# Approximate values from a learned model for materials that may not exist (not simulated directly)

* amorphous gallium tin zinc oxide (Ga$_{0.47}$Sn$_{0.45}$Zn$_{0.08}$O$_{1.685}$): ML-r2SCAN+rVV10 (remark: a learned potential made the glass) density (d) 6.03 g/cm^3
* amorphous Ta58Al42 oxide: ML-r2SCAN+rVV10 (remark: a learned potential made the glass) density (d) 6.22 g/cm^3
* a-Zn-B-Mg-O (cation ratio Zn:B:Mg = 77:18:5): ML-r2SCAN+rVV10 (remark: a learned potential made the glass) density (d) 4.84 g/cm^3
* a-Si$_{25.6}$B$_{8.8}$Sr$_{7.6}$O$_{30.2}$N$_{27.9}$: ML-r2SCAN+rVV10 (remark: a learned potential made the glass) density (d) 2.96 g/cm^3
* amorphous Zr62Nb29Hf9 oxide: ML-r2SCAN+rVV10 (remark: a learned potential made the glass) density (d) 5.61 g/cm^3
* a-Ge-Sb-Se (13 at.% Sb and 12 at.% Se, balance Ge): ML-r2SCAN+rVV10 (remark: a learned potential made the glass) density (d) 5.32 g/cm^3
* a-Zn-Sn-Zr-O (cation ratio Zn:Sn:Zr = 76:20:4): ML-r2SCAN+rVV10 (remark: a learned potential made the glass) density (d) 5.90 g/cm^3
* amorphous zinc silicon oxide (Zn$_{0.63}$Si$_{0.37}$O$_{1.37}$): ML-r2SCAN+rVV10 (remark: a learned potential made the glass) density (d) 4.09 g/cm^3
* amorphous In46Ga28Si14Ge12 oxide: ML-r2SCAN+rVV10 (remark: a learned potential made the glass) density (d) 5.50 g/cm^3
* Zr-B-C metallic glass (11 at.% B and 4 at.% C, balance Zr): ML-DFT (r2SCAN) (remark: a learned potential made the glass) density (d) 6.34 g/cm^3
* Al$_4$Ti metallic glass: ML-DFT (r2SCAN) (remark: a learned potential made the glass) density (d) 3.53 g/cm^3
* Ta-Zr-B-Si metallic glass (10 at.% Zr, 10 at.% B and 8 at.% Si, balance Ta): ML-DFT (r2SCAN) (remark: a learned potential made the glass) density (d) 13.81 g/cm^3